Ba₃Al₃Sb₂TeSe [P4/mmm] by ML-r2SCAN+rVV10 → shear elastic modulus 21 GPa
CaScCoO₄ [Cmcm] by ML-r2SCAN meta-GGA → shear elastic modulus 80 GPa
Zr₂Ti₂Bi₃ [I4̄3d] by ML-r2SCAN meta-GGA → shear elastic modulus 42 GPa
NaTl7U2O10 [P1] by ML-r2SCAN meta-GGA → shear elastic modulus 15 GPa
Au₂PdCu [P2₁/m] by ML-r2SCAN meta-GGA → shear elastic modulus 37 GPa
Y₂MgPt₄Fe₃ [P4̄m2] by ML-r2SCAN meta-GGA → shear elastic modulus 35 GPa
InZrTe₂ [P3̄m1] by ML-r2SCAN+rVV10 → shear elastic modulus 20 GPa
CaCdFe₂Ge₄O₁₂ [P2₁/c] by ML-r2SCAN meta-GGA → shear elastic modulus 41 GPa